Estimates for ideal, clean interfaces

We ran ML-predicted r2SCAN+rVV10 on a TaN(10-11) [P-6m2]/hexagonal Ti2InN(0001) stack and found that its ideal work of separation is 4.54 J m-2.
When P63/mmc TiSe(10-10) on Fm-3m HfN(100) is calculated with ML-predicted r2SCAN+rVV10, the ideal work of separation is 1.08 J m-2.